Estimated by a model fitted to DFT

molybdenite (molybdenum disulphide) [P63/mmc, hexagonal], Zr_Mo–Se_S by estimated HSE06 hybrid DFT → association energy (neutral defects, positive = bound) -0.06 eV
zinc-blende cadmium telluride, diffusion of interstitial S, q=0 by ML-estimated r2SCAN meta-GGA → migration barrier 0.55 eV
wurtzite gallium nitride, Sr_Ga–F_N by estimated HSE06 hybrid DFT → association energy (neutral defects, positive = bound) 3.52 eV
3C-silicon carbide, diffusion of interstitial Be, q=0 by ML-predicted r2SCAN meta-GGA → migration barrier 2.24 eV